Machine-learning estimates, not calculations

crystal; symmetry; case; theory; result
rock-salt TiN; -; migration of the H_N–V_N pair; ML-estimated r²SCAN; migration barrier 2.37 eV
rutile TiO₂; P4₂/mnm; Ni-Ga pair (Niᵢ–Ga_Ti); ML-estimated HSE06; pairing energy (Ga_Ti (q = -1) + Niᵢ (q = 0) → (Ga_Ti-Niᵢ) (q = -1), positive means attraction) 0.28 eV